formula, symmetry, theory, optical reflectivity R at 650 nm [%]
Y3BCBr3, P21/m, ML-r²SCAN, 26